Surrogate-model predictions

Formula, Theory, Remark, Work of separation [J/m2]
CuAu (101) bonded to strontium oxide (110) (rock salt structure), ML-r2SCAN+rVV10, this method failed a lab check: a work of adhesion's change between two substrates, 1.16
tetragonal ditantalum boride (001) with a tetragonal titanium aluminide (110) overlayer, ML-r2SCAN+rVV10, -, 4.52
cubic scandium trialuminide (100) with a cubic NbIr3 (110) overlayer, ML-r2SCAN+rVV10, -, 5.58
tetragonal hafnium dihydride (101) with a tetragonal yttrium disilicide (001) overlayer, ML-r2SCAN+rVV10, -, 2.3
cubic gallium phosphide (110) with a tetragonal copper zinc germanium selenide (001) overlayer, ML-r2SCAN+rVV10, -, 0.58
Pm-3m PrCd(110) on Fm-3m Pt(111), ML-r2SCAN+rVV10, -, 4
rhombohedral calcium stannate (10-14) with a cubic cadmium telluride (110) overlayer, ML-r2SCAN+rVV10, -, 0.63
tetragonal SrGa4 (101) with a trigonal silver subfluoride (10-10) overlayer, ML-r2SCAN+rVV10, -, 2.46
orthorhombic tantalum monoboride (111) with a cubic silver (111) overlayer, ML-r2SCAN+rVV10, -, 2.51
tetragonal tin dioxide (100) with a cubic yttrium antimonide (100) overlayer, ML-r2SCAN+rVV10, this method failed a lab check: work of separation, 1.01
orthorhombic zirconium disilicide (010) with a cubic YPt3 (100) overlayer, ML-r2SCAN+rVV10, -, 4.77
cubic lead (110) with a cubic TbZn (111) overlayer, ML-r2SCAN+rVV10, -, 1.98
cubic rubidium auride oxide (100) with a cubic scandium monoselenide (100) overlayer, ML-r2SCAN+rVV10, this method failed a lab check: work of separation, 0.52
hexagonal molybdenum mononitride (10-11) with an orthorhombic nickel monoboride (110) overlayer, ML-r2SCAN+rVV10, -, 3.78
tetragonal boron phosphate (100) with a tetragonal barium trisulfide (100) overlayer, ML-r2SCAN+rVV10, -, 0.96
orthorhombic bismuth vanadate (010) with a cubic lead telluride (100) overlayer, ML-r2SCAN+rVV10, -, 0.38
cubic iron rhodium (100) with a hexagonal tungsten diboride (10-12) overlayer, ML-r2SCAN+rVV10, -, 5.1
hexagonal molybdenum phosphide (10-11) with an orthorhombic Y3Ge4 (001) overlayer, ML-r2SCAN+rVV10, -, 2.5
Fm-3m CaSe(100) on R-3m KHoS2(0001), ML-r2SCAN+rVV10, -, 0.21
trigonal Ba5Nb4O15 (0001) with an orthorhombic LaRh (001) overlayer, ML-r2SCAN+rVV10, this method failed a lab check: work of separation, 1.22
silica (001) (P4_12_12) with a cubic cesium hexachloroplumbate(IV) (100) overlayer, ML-r2SCAN+rVV10, -, 1.27
tetragonal Ti5Se4 (100) with a hexagonal YGa2 (10-11) overlayer, ML-r2SCAN+rVV10, -, 1.13
orthorhombic potassium aurate (001) with a trigonal dititanium oxide (01-11) overlayer, ML-r2SCAN+rVV10, this method failed a lab check: work of separation, 0.24
monoclinic Cu2SiS3 (010) with a rhombohedral potassium nitrate (11-20) overlayer, ML-r2SCAN+rVV10, -, 0.48